Estimated by a model fitted to DFT

[ML-predicted r2SCAN+rVV10] TiSi₂(001) (Fddd) covered by ScAl₃(111): interfacial work of separation = 2.9 J/m^2
[ML-predicted r2SCAN+rVV10] CaNb₂O₆(100) covered by CuAlS₂(101): interfacial work of separation = 0.5 J/m^2
[ML-predicted r2SCAN+rVV10] K₂PtCl₄(001) covered by Ca₄Bi₂O(001): interfacial work of separation = 0.4 J/m^2
[ML-predicted r2SCAN+rVV10] Sm₂O₂S(011̄1) covered by Ir(100) (remark: this method failed a lab check: work of separation): interfacial work of separation = 1.9 J/m^2